Formula  Method  Remark  Energy of formation [eV atom⁻¹]
melt-quenched amorphous Ge47Te10Se43  ML-r2SCAN+rVV10  a learned potential made the glass  -0.10
amorphous Ge21Sn8Se36S35  ML-r2SCAN+rVV10  a learned potential made the glass  -0.22
amorphous N51Ge49 oxynitride with 14% N  ML-r2SCAN+rVV10  a learned potential made the glass  -1.26
a-Ta₀.₈₁Te₀.₁₉O₂.₄₁  ML-r2SCAN+rVV10  a learned potential made the glass  -2.70
melt-quenched amorphous (Al2O3)0.49(P2O5)0.36(Ta2O5)0.15  ML-r2SCAN+rVV10  a learned potential made the glass  -2.89
a-Ni53Co22Ti21Si4  ML-r²SCAN  a learned potential made the glass  -0.21
amorphous Ge8Ga48Te44  ML-r2SCAN+rVV10  a learned potential made the glass  -0.21
amorphous Si50Y42Li8 oxide  ML-r2SCAN+rVV10  a learned potential made the glass  -3.35
melt-quenched amorphous (Ta2O5)0.79(Al2O3)0.21  ML-r2SCAN+rVV10  a learned potential made the glass  -3.05
amorphous Bi67B33 oxide  ML-r2SCAN+rVV10  a learned potential made the glass  -1.70
a-Ca58Zn24W18  ML-r²SCAN  a learned potential made the glass  0.18
a-Ta54Y17B29  ML-r²SCAN  a learned potential made the glass  -0.06
melt-quenched amorphous Ge11Si34Se55  ML-r2SCAN+rVV10  a learned potential made the glass  -0.26
melt-quenched amorphous Si88N5O7 (2.475 g/cc)  ML-r2SCAN+rVV10  a learned potential made the glass  -0.12
melt-quenched amorphous La0.52Y0.24Al0.24O0.766N0.49  ML-r2SCAN+rVV10  a learned potential made the glass  -2.72
amorphous Mg38Co35La27 oxide  ML-r2SCAN+rVV10  a learned potential made the glass  -2.74
amorphous Zr73Y15Li12 oxide  ML-r2SCAN+rVV10  a learned potential made the glass  -3.62
melt-quenched amorphous Sc0.59Y0.37Sr0.04O0.952N0.352  ML-r2SCAN+rVV10  a learned potential made the glass  -3.18
melt-quenched amorphous (SiO2)0.766(P2O5)0.12(TiO2)0.091(Al2O3)0.023  ML-r2SCAN+rVV10  a learned potential made the glass  -2.85
melt-quenched amorphous In31Ge23Se46  ML-r2SCAN+rVV10  a learned potential made the glass  -0.32
amorphous Hf66Ti34 oxide  ML-r2SCAN+rVV10  a learned potential made the glass  -3.60
melt-quenched amorphous (ZnO)0.751(K2O)0.156(GeO2)0.092  ML-r2SCAN+rVV10  a learned potential made the glass  -1.66
a-Co64Hf20Mo16  ML-r²SCAN  a learned potential made the glass  0.04
a-Mo80Co6B14  ML-r²SCAN  a learned potential made the glass  0.19
melt-quenched amorphous In11As48Sb17S24  ML-r2SCAN+rVV10  a learned potential made the glass  -0.09
amorphous Al65Ca35 oxide  ML-r2SCAN+rVV10  a learned potential made the glass  -3.28
melt-quenched amorphous (ZnO)0.457(SnO2)0.457(In2O3)0.087  ML-r2SCAN+rVV10  a learned potential made the glass  -1.70
melt-quenched amorphous (HfO2)0.767(In2O3)0.111(SiO2)0.122  ML-r2SCAN+rVV10  a learned potential made the glass  -3.28
melt-quenched amorphous (Nb2O5)0.61(Ta2O5)0.39  ML-r2SCAN+rVV10  a learned potential made the glass  -2.91
a-Fe74Hf4Si15B7  ML-r²SCAN  a learned potential made the glass  -0.04
a-Fe81Ge5P14  ML-r²SCAN  a learned potential made the glass  -0.06
melt-quenched amorphous (SiO2)0.88(BaO)0.08(ZrO2)0.04  ML-r2SCAN+rVV10  a learned potential made the glass  -3.03